Estimates from a network trained on simulations for known or invented materials (not calculations)

- Hg2NF [I41/amd], point defect V_Hg, in the growth limit that most favours this defect: ML-r2SCAN with HSE06 band edges (remark: further charges may be stable) formation energy ΔE_f with the Fermi level at the center of the bandgap 2.47 eV
- Sc3Cu4Zn [P4/mmm], (104) surface: ML-r²SCAN work function Φ 3.72 eV
- Na2AgBi [Pbcm]: ML-r2SCAN+rVV10 G-modulus 14.6 GPa
- H in the Au matrix (T = 900 K): ML-r²SCAN Gibbs free energy of grain boundary segregation -0.12 eV
- Ga2AlB2(001) slab [Cmmm]: ML-r²SCAN work function Φ 4.36 eV
- Mg2WRe(110) slab [Fm-3m]: an ML model of the study of adsorption in HSE06 (starting from r2SCAN's structures) E_ads(H) from HSE06 -0.90 eV
- Fd-3m LuIr2(100) on Fm-3m NaCl(100): ML-r2SCAN+rVV10 with HSE06 band edges (remark: this method failed a lab check) Schottky barrier Φ_n 1.96 eV
- film of AuGa2 on α-Ga2O3(11-20): ML-r2SCAN with HSE06 band edges (remark: this method failed a lab check) Schottky barrier Φ_n 0.53 eV